Note: every value here is a machine-learned estimate of the named method's result; none was calculated or measured. Some random noise has been added.

For a film of Au(111) on MoN-ended δ-MoN-type MoN(11-20) with 0.44 ML of Ti at the interface (remark: this method has passed no lab check, and failed one on pairs that react), we find the estimated r2SCAN+rVV10 film-substrate work of separation (including relaxation, with the impurity remaining on the surface where it is more stable) to be 3.9 J/m².
Property: binding energy of the added interstitial; system: the Pd interstitial attached to the dopant-decorated vacancy S2V in silicon (remark: all defects neutral); estimated HSE06 value: 3.61 eV.
The value we adopt for the estimated HSE06 binding energy (drop in energy from two distant neutral defects to one neutral pair) of the Pt-on-Hf substitution as a nearest neighbour of the Zn interstitial in hafnon, HfSiO4 is about 7.5 eV.
Applied to Na(110) on LaAlO3(10-10) (rhombohedral perovskite structure) with Zr at a coverage of 1.45 ML where the two meet (remark: this method failed a lab check: a work of adhesion's change between two substrates), estimated r2SCAN+rVV10 gives the relaxed separation energy per unit area as 1.0 J/m2.
System: one B atom in place of a host Ge atom at the buried interface of TiNiGa (relaxed from COD 1522447)-covered Ge(110) (remark: an idealized interface); functional: estimated r2SCAN; segregation energy (negative when the best interface site is more stable than a site inside the semiconductor): -0.8 eV.
For the nearest-neighbour pair of an interstitial Ta atom and the Nb_Ge substitutional defect in Ge, the estimated HSE06 defect binding energy (pair and separate parts all uncharged, positive means bound) is 1.8 eV.
When Mg(0001) on TiB(210) (FeB structure) with an amount of B equivalent to 0.44 ML trapped beneath the film (remark: not checked against measurements) is treated with estimated r2SCAN, the interfacial work of separation (both surfaces relaxed, impurity retained by the one that binds it more strongly) is 2.34 J/m².
The estimated r2SCAN prediction for the segregation energy (minimum dopant energy over interface sites minus its energy within the semiconductor) of substitutional Bi on the Si site at the boundary between Si(001) and a film of V3Ge (remark: an idealized interface) is about -0.8 eV.
